Approximate values: calculated results with some random noise added.

With approximate r2SCAN, the acceptor level (0/−1) above E_v for P substituting for Si adjacent to a Si vacancy in 3C-SiC (remark: P_Si–v_Si can rearrange into a lower defect) is about 1.5 eV.
Question: For N substituting for O adjacent to N substituting for O in alpha-quartz SiO₂ (remark: the host may rearrange around N_O–N_O(+2)), what is the double donor level (+2/+1) above E_v in approximate r2SCAN? Answer: -0.05 eV.
In the case of C substituting for O in sapphire (Al₂O₃) (remark: C_O(+4) may not be converged), the transition level (+4/+3) above E_v from approximate r2SCAN is 0.24 eV.
For the acceptor level (0/−1) above E_v for Ge substituting for Si adjacent to Mg substituting for Si in β-Si₃N₄ (P6₃/m, hexagonal), the approximate PBE0 value is 1.46 eV.
